Machine-learning estimates for real and hypothetical materials:

Within ML-r2SCAN with HSE06 band edges, IrGa on GaN(10-10) (remark: this method failed a lab check) is found to have an n-type Schottky barrier of 1.05 eV.
an YIn contact on Ga2AsSb(001) was studied in ML-r2SCAN with HSE06 band edges (remark: this method failed a lab check), where its n-type Schottky barrier equals -0.17 eV.
Ti3Au on InGaP2(110) was studied in ML-r2SCAN with HSE06 band edges (remark: this method failed a lab check), where its n-type Schottky barrier equals 0.80 eV.
Within ML-r2SCAN with HSE06 band edges, Nb3Sb on AlN(10-10) (remark: this method failed a lab check) is found to have an n-type Schottky barrier of 2.57 eV.
Within ML-r2SCAN with HSE06 band edges, Lu on Si(110) (remark: this method failed a lab check) is found to have an n-type Schottky barrier of 0.35 eV.
Within ML-r2SCAN with HSE06 band edges, YSe on diamond(111) (remark: this method failed a lab check) is found to have an n-type Schottky barrier of 4.19 eV.
Within ML-r2SCAN with HSE06 band edges, Ta5Si3 on SiGe(001) (remark: this method failed a lab check) is found to have an n-type Schottky barrier of 0.65 eV.
a Zr2Pd contact on Si(100), with S segregated at the interface was studied in ML-r2SCAN with HSE06 band edges (remark: this method failed a lab check), where its n-type Schottky barrier equals 0.30 eV.
Within ML-r2SCAN with HSE06 band edges, a TiIr contact on c-BN(001) (remark: this method failed a lab check) is found to have an n-type Schottky barrier of 3.36 eV.
VSb2 on Ge(001) was studied in ML-r2SCAN with HSE06 band edges (remark: this method failed a lab check), where its n-type Schottky barrier equals 0.64 eV.
Within ML-r2SCAN with HSE06 band edges, an Y3Au2 contact on GaP(100) (remark: this method failed a lab check) is found to have an n-type Schottky barrier of 0.83 eV.
HfW2 on InAlAs2(001) was studied in ML-r2SCAN with HSE06 band edges (remark: this method failed a lab check), where its n-type Schottky barrier equals 0.52 eV.
Within ML-r2SCAN with HSE06 band edges, ScCo on AlP(001) (remark: this method failed a lab check) is found to have an n-type Schottky barrier of 0.33 eV.
a Nb3Sb contact on SiGe(100) was studied in ML-r2SCAN with HSE06 band edges (remark: this method failed a lab check), where its n-type Schottky barrier equals 0.57 eV.
Within ML-r2SCAN with HSE06 band edges, a Zr2Si contact on AlGaN2(0001) (remark: this method failed a lab check) is found to have an n-type Schottky barrier of 0.76 eV.
Within ML-r2SCAN with HSE06 band edges, a TiPdGe contact on 6H-SiC(0001) (remark: this method failed a lab check) is found to have an n-type Schottky barrier of 0.81 eV.